# Machine-learning estimates for known or invented materials (not simulated directly)

At the ML-r2SCAN+U+rVV10 shifted to the HSE06 gap level, Cs2PbMnBr6 (P-3m1) shows a Δn(589 nm) of 0.029.

At the ML-r2SCAN+rVV10 shifted to the HSE06 gap level, P2S7 (P21/c) shows a Δn(589 nm) of 0.27.

At the ML-r2SCAN+rVV10 shifted to the HSE06 gap level, N₁₄H₆O₄ (C2/c) shows a Δn(589 nm) of 0.40.

According to ML-r2SCAN shifted to the HSE06 gap, PdCrSnO₆ (P4₂nm) has a Δn(589 nm) of 0.229.